Estimated by a model fitted to DFT

1. ferroelectric orthorhombic HfO2, defect pair of a Mn interstitial and a vacant O site (Mn_i–Va_O): ML-estimated DFT-HSE06 (remark: shallow levels aren't counted) E(2+/3+) - E_VBM 3.1 eV